Estimates from a network trained on simulations for known or invented materials:

AuPd$_4$ZnGa$_2$ in P6/mmm
functional: ML-r²SCAN
imaginary dielectric function ε$_2$ (interband only) at 0.5 eV: 58

CeGa$_2$ in P6/mmm
functional: ML-r²SCAN
imaginary dielectric function ε$_2$ (interband only) at 0.5 eV: 22.9

Sc$_3$La$_7$B$_2$ in P2$_1$/c
functional: ML-r²SCAN
imaginary dielectric function ε$_2$ (interband only) at 0.5 eV: 86

VCuAl$_5$ in P4/mmm
functional: ML-r²SCAN
imaginary dielectric function ε$_2$ (interband only) at 0.5 eV: 48

TbAl$_2$Si$_2$ in P$\bar{3}$m1
functional: ML-r²SCAN
imaginary dielectric function ε$_2$ (interband only) at 0.5 eV: 10.7

Ta$_2$In$_3$Ga$_4$O$_{15}$ in P4/mmm
functional: ML-r²SCAN
imaginary dielectric function ε$_2$ (interband only) at 0.5 eV: 1.67

NbCo$_4$Au in F$\bar{4}$3m
functional: ML-r²SCAN
imaginary dielectric function ε$_2$ (interband only) at 0.5 eV: 88

Ba$_4$Zr$_3$ScPdPt$_3$ in P$\bar{6}$m2
functional: ML-r²SCAN
imaginary dielectric function ε$_2$ (interband only) at 0.5 eV: 47